Surrogate-model predictions

crystal & functional & remark & result \\
\hline
film of BaMg2P2 (10-11) on bismuth oxyselenide (112) & surrogate r2SCAN+rVV10 & - & work per unit area to separate the interface into two free surfaces 0.88 J/m2 \\
magnesium (0001)/iridium oxide (110) stack & surrogate r2SCAN+rVV10 & this method has passed no lab check, and failed one on pairs that react & reversible work per unit area to separate the interface into two free surfaces 3.58 J/m2 \\
film of dititanium nitride (110) on Ba2ZrS4 (001) & surrogate r2SCAN+rVV10 & this method failed a lab check: work of separation & work per unit area to separate the interface into two free surfaces 1.62 J/m2 \\
Pm-3m LuPd(110) on Pnma Pt2Ge3(100) & surrogate r2SCAN+rVV10 & - & work per unit area to separate the interface into two free surfaces 2.99 J/m2 \\